| Formula | Symmetry | System | Method | Migration energy [eV] |
|---|---|---|---|---|
| YCo₂Al₂B | P4/mmm, No. 123 | B vacancy (Vac_{B}) diffusion, path: the easiest | ML-r2SCAN on a learned potential's paths | 2.60 |
| CsC₈Bi₃ | P2₁/m, No. 11 | Cs vacancy (Vac_{Cs}) diffusion, path: the easiest | ML-r2SCAN on a learned potential's paths | 0.71 |
| CaPbSe3 | R-3 | Ca migration by the interstitial mechanism, charge: 2, path: the easiest | ML-r2SCAN on a learned potential's paths | 0.83 |
| BaAuGa2 | Cmcm | Ba migration by the vacancy mechanism, path: the easiest | ML-r2SCAN on a learned potential's paths | 0.88 |
| CuZn₂GaTe₄ | I-42m, No. 121 | Ga hopping between interstitial positions, ion charge: 1, path: the easiest | ML-r2SCAN on a learned potential's paths | 0.64 |
| Mg2(PO4)F | P21/m | F migration by the interstitial mechanism, charge: -1, path: the easiest | ML-r2SCAN on a learned potential's paths | 0.17 |
| LiTlZnSe₂ | P3m1, No. 156 | Zn vacancy (Vac_{Zn}) diffusion, ion charge: 2, path: the easiest | ML-r2SCAN on a learned potential's paths | 0.88 |
| RbSbO3 | Pn-3 | O migration by the interstitial mechanism, charge: -2, path: the easiest | ML-HSE06 on a learned potential's paths | 0.92 |